Estimates, from a fitted model

Each compound, then its ML-estimated energy gap [electron volts]
Ba3Dy1.6Lu0.4P4S16 is 3.29
Tl2InSbTe4 is 0.50
K2MnBr4 is 4.37
Rb0.2Na1.8TiO3 is 3.97
K3Ga3Si7Se20 is 2.79
BeBi2O4 is 2.76
SnMoPdSe6 is 0.84
Au0.73La0.27VO4 is 2.00
ZnGa1.43Al0.57Se4 is 2.71
YAsO3 is 3.91
Ca0.94Sr0.06O is 6.70
Gd2GeO5 is 5.49
Sr0.3SePb0.7 is 1.11
Nd4Se2.4Ti0.6O4 is 1.74
K1.5Na0.5HgSnS4 is 2.66
AlH3I0.06N0.94Cl3 is 6.28